The interchange of one Pd atom and one Ir atom in Hf4PdIr3 (I4/mmm) (charge: 0) was studied in ML-DFT-r2SCAN, where its defect formation energy E_form of a closely spaced antisite pair equals -0.2 eV. The interchange of one Ca atom and one V atom in CaYV2O6 (P2_1) (charge: 0) was studied in ML-r2SCAN+U, where its defect formation energy E_form of a closely spaced antisite pair equals 2.4 eV. Within ML-r2SCAN+rVV10, the interchange of one Bi atom and one Ba atom in BaSiBi2 (P-1) (charge: 0) is found to have a defect formation energy E_form of a closely spaced antisite pair of 1.7 eV. B and Zn on each other's sites in SrZn3(BO3)2F2 (P-3) (charge: 0) was studied in ML-DFT-r2SCAN, where its defect formation energy E_form of a closely spaced antisite pair equals 2.4 eV. Within ML-DFT-r2SCAN, the interchange of one Zn atom and one Sb atom in CaCdZnSb2 (P3m1) (charge: 0) is found to have a defect formation energy E_form of a closely spaced antisite pair of 2.2 eV. Within ML-DFT-r2SCAN, the interchange of one Mn atom and one Sc atom in Mg2Mn3ScS8 (C2/m) (charge: 0) is found to have a defect formation energy E_form of a closely spaced antisite pair of -0.1 eV. Within ML-DFT-r2SCAN, Ge and Zn on each other's sites in SrZnGe (P63/mmc) (charge: 0) is found to have a defect formation energy E_form of a closely spaced antisite pair of 1.0 eV. Within ML-DFT-r2SCAN, the interchange of one Fe atom and one Sn atom in Fe3Sn7 (Imm2) (charge: 0) is found to have a defect formation energy E_form of a closely spaced antisite pair of 1.6 eV. Within ML-DFT-r2SCAN, the interchange of one Co atom and one Ge atom in Sc3Co2Ge3 (Cmcm) (charge: 0) is found to have a defect formation energy E_form of a closely spaced antisite pair of 1.6 eV. Within ML-DFT-r2SCAN, the interchange of one Sr atom and one N atom in Sr3ZnON2 (P4/mmm) (charge: 0) is found to have a defect formation energy E_form of a closely spaced antisite pair of 7.2 eV. The interchange of one Si atom and one Ta atom in TaSi2 (Pnma) (charge: 0) was studied in ML-DFT-r2SCAN, where its defect formation energy E_form of a closely spaced antisite pair equals 3.9 eV. Within ML-DFT-r2SCAN, Ga and Al on each other's sites in Dy4AlGa12 (Im-3m) (charge: 0) is found to have a defect formation energy E_form of a closely spaced antisite pair of 0.3 eV. The interchange of one Ti atom and one Ni atom in Ti5NiC6 (C2/m) (charge: 0) was studied in ML-DFT-r2SCAN, where its defect formation energy E_form of a closely spaced antisite pair equals 0.8 eV. Within ML-DFT-r2SCAN, the interchange of one Ni atom and one Cr atom in Cr2Ni (I4/mcm) (charge: 0) is found to have a defect formation energy E_form of a closely spaced antisite pair of 0.6 eV. The interchange of one Ag atom and one Zn atom in AgZn2AlSe4 (I-42m) (charge: 0) was studied in ML-DFT-r2SCAN, where its defect formation energy E_form of a closely spaced antisite pair equals 0.4 eV. The interchange of one Cd atom and one Zn atom in CdZn2Se3 (Cc) (charge: 0) was studied in ML-r2SCAN+rVV10, where its defect formation energy E_form of a closely spaced antisite pair equals 0.0 eV. The interchange of one Hf atom and one N atom in Hf8N9 (Immm) (charge: 0) was studied in ML-DFT-r2SCAN, where its defect formation energy E_form of a closely spaced antisite pair equals 9.6 eV. Zn and Lu on each other's sites in KLuZnSe3 (Cmcm) (charge: 0) was studied in ML-r2SCAN+rVV10, where its defect formation energy E_form of a closely spaced antisite pair equals 2.0 eV. The interchange of one Sc atom and one Te atom in Sc2Te3 (R-3m) (charge: 0) was studied in ML-r2SCAN+rVV10, where its defect formation energy E_form of a closely spaced antisite pair equals 6.7 eV. Within ML-DFT-r2SCAN, Ni and Cu on each other's sites in Ba8CuNi5 (I-4) (charge: 0) is found to have a defect formation energy E_form of a closely spaced antisite pair of 0.1 eV. The interchange of one Pd atom and one Pt atom in Ni2AgSn8Pd2Pt (R3m) (charge: 0) was studied in ML-DFT-r2SCAN, where its defect formation energy E_form of a closely spaced antisite pair equals 0.0 eV. Zn and Ga on each other's sites in ZnGa4 (Ccce) (charge: 0) was studied in ML-DFT-r2SCAN, where its defect formation energy E_form of a closely spaced antisite pair equals 0.0 eV. The interchange of one As atom and one S atom in As2S3 (P2_1/c) (charge: 0) was studied in ML-r2SCAN+rVV10, where its defect formation energy E_form of a closely spaced antisite pair equals 1.8 eV. Bi and Sn on each other's sites in Bi3Sn (P63/mmc) (charge: 0) was studied in ML-DFT-r2SCAN, where its defect formation energy E_form of a closely spaced antisite pair equals 0.1 eV.